Approximate values from a learned model for real and hypothetical materials (not first-principles results):

When Sr₂SnF₈ (I2₁2₁2₁) is calculated with ML-r²SCAN, the below-gap reflectance is 0.0377.

We ran ML-HSE on NiMnSb₂O₇ (C2) and found that its below-gap reflectance is 0.104.

We ran ML-HSE on Li₂PtS₃ (P3̄1m) and found that its below-gap reflectance is 0.233.

When AgScO₂ (P6₃/mmc) is calculated with ML-r²SCAN, the below-gap reflectance is 0.154.